Estimated by a model fitted to DFT

Pm-3m TbHg(111) on Fd-3m C(111) by ML-predicted r²SCAN+rVV10 (remark: this method failed a lab check: work of separation) => work of separation per unit area 4 J/m2
film of A15 Cr3Si(111) on rhombohedral As(0001) by ML-predicted r²SCAN+rVV10 => work of separation per unit area 2.9 J/m2
film of L12 ScRh3(111) on cubic BaO(100) by ML-predicted r²SCAN+rVV10 (remark: this method failed a lab check: work of separation) => work of separation per unit area 1.2 J/m2
film of SiC(110) (F-43m) on trigonal BaZnO2(10-10) by ML-predicted r²SCAN+rVV10 => work of separation per unit area 2.7 J/m2
film of hexagonal AuSn(10-11) on tetragonal CuAu(101) by ML-predicted r²SCAN+rVV10 => work of separation per unit area 1.9 J/m2
film of hexagonal Nb3S4(10-10) on orthorhombic CrSBr(001) by ML-predicted r²SCAN+rVV10 (remark: this method failed a lab check: work of separation) => work of separation per unit area 0.7 J/m2
Ba(110) on YAlO3(100) (orthorhombic perovskite structure) by ML-predicted r²SCAN+rVV10 (remark: this method failed a lab check: a work of adhesion's change between two substrates) => interface separation energy 0.9 J/m2
I4/mmm La2BiO2(103) on Pm-3m TmMg(100) by ML-predicted r²SCAN+rVV10 => work of separation per unit area 2.1 J/m2
film of cubic Laves phase MgCu2(110) on trigonal GaAsO4(01-12) by ML-predicted r²SCAN+rVV10 (remark: this method failed a lab check: work of separation) => work of separation per unit area 1.9 J/m2
Immm Sr2PdO3(001) on Fd-3m Ge(110) by ML-predicted r²SCAN+rVV10 => work of separation per unit area 0.6 J/m2
interface between CoAl(110) and LiTaO3(11−20) (lithium niobate structure) by ML-predicted r²SCAN+rVV10 (remark: this method failed a lab check: a work of adhesion's change between two substrates) => interface separation energy 1.4 J/m2
film of hexagonal close-packed Lu(0001) on TiAl3-type NbGa3(112) by ML-predicted r²SCAN+rVV10 => work of separation per unit area 3.1 J/m2